Surrogate-model predictions for materials that may not exist:

According to ML-HSE06, C3H5BrCuN3S [No. 14] has a predicted band gap of 3.7 eV.
According to ML-r2SCAN, Tb5O4(SeO3)2Cl3 [No. 12] (remark: 4f levels left out) has a predicted band gap of 4.6 eV.
At the ML-HSE06 level, a cadmium monovacancy in Tl2CuCdScTe4 [No. 12] (remark: further charges may be stable) shows a transition level above valence band (0/-1) of 0.0 eV.
According to ML-r2SCAN, glassy Si19.5La9Al7.6O63.9 (remark: a learned potential made the glass) has a static dielectric constant of 9.
At the ML-r2SCAN level, a (001)-oriented Sc4RhIr3 surface [No. 139] shows a work function of 3.6 eV.
At the ML-r2SCAN level, Sr-122 [No. 139] (remark: without LO-TO splitting) shows a highest zone-center phonon frequency of 267 cm⁻¹.
At the ML-r2SCAN+rVV10 with HSE06 band edges level, Y(0001) on Sr-ended SrZrO3(101) (orthorhombic perovskite structure) shows an electron barrier of 0.7 eV.
According to ML-r2SCAN, Pu3V2Ge3 [P63/mcm] has a formation energy of -0.6 eV per atom.
At the ML-r2SCAN+rVV10 level, a stack of two NbRuTe4 monolayers (remark: this method failed a lab check) shows a work of separation of 0.37 J/m².
According to ML-r2SCAN, NbRu3 [No. 221] has a resistivity at 300 K of 13 μΩ cm.
According to ML-r2SCAN, amorphous Sb53Fe47 oxide (remark: a learned potential made the glass) has a formation energy of -1.9 eV/atom.
According to ML-HSE06, amorphous Ga98Au2 oxynitride with 20% N (remark: a learned potential made the glass) has a predicted gap with tail states of 3.3 eV.
According to ML-r2SCAN+rVV10, Sn(100)/ZnO(11−20) (remark: this method failed a lab check) has a work of separation of 0.8 J/m².
At the ML-r2SCAN with HSE06's shift level, glassy Al16.6La14.6Y5.9Ti2.4O60.5 (remark: a learned potential made the glass; this method failed a lab check) shows a predicted Tauc gap of 4.9 eV.
According to ML-r2SCAN+rVV10, C19H16ClRh [No. 5] has a mean electron effective mass of 7 electron masses.
According to ML-r2SCAN, SiO2/HfO2 (amorphous, oxide dipole layer with Na/La = 75/25) (remark: a learned potential made the glass; this method failed a lab check; the HfO2 is largely crystalline) has a threshold shift of -1.41 V.